orthorhombic In4IrPtY2 [Amm2, No. 38] was studied in ML-DFT-r2SCAN, where its rms band velocity at the Fermi level equals 5.22 ×10⁵ m/s.
A neutral S monovacancy (VS) in trigonal BiLiGeS3 [P3m1, No. 156] was studied in ML-r²SCAN+rVV10, where its vacancy-induced change in total magnetic moment equals 0.000 Bohr magnetons.
Within ML-r²SCAN+rVV10, cubic BiCd4Sr8Sb4As3 [F-43m, No. 216] is found to have a predicted derivative of the smallest direct gap with respect to ln V of -1.42 eV.
rhombohedral CaTl3Cs3Cl8 [R-3m, No. 166] was studied in ML-r²SCAN+rVV10, where its predicted lowest direct bandgap including spin-orbit interaction equals 4.05 eV.